Machine-learning estimates, not calculations

4H-SiC, (Li(Si) + Ga(Si)) complex / ML-HSE06 / binding energy Eb for (Ga(Si)-Li(Si))²⁻ formed from Ga(Si)¹⁻ + Li(Si)¹⁻ (> 0 is attractive) -0.37 eV
m-HfO2, (Ni(i) + N(O)) complex / ML-HSE06 / binding energy Eb for (N(O)-Ni(i))²⁺ formed from N(O)⁰ + Ni(i)²⁺ (> 0 is attractive) 1.2 eV